Machine-learning estimates, not calculations

monoclinic HfO2, titanium in place of one hafnium atom beside tantalum replacing a hafnium atom by ML-estimated HSE06 -> binding energy (positive if they attract) (Ta_Hf(+1) + Ti_Hf(+1) → Ta_Hf–Ti_Hf(+2)) -0.12 eV
α-Al2O3, single Cr interstitial immediately neighbouring an interstitial Li atom by ML-estimated HSE06 -> energy lowering upon pairing, Cr_i(+2) + Li_i(+1) → Cr_i–Li_i(+3) -0.54 eV
4H-SiC, Sc on Si's site next to interstitial H by surrogate HSE06 -> association energy for Sc_Si(-1) + H_i(+1) → Sc_Si–H_i(0) 1.69 eV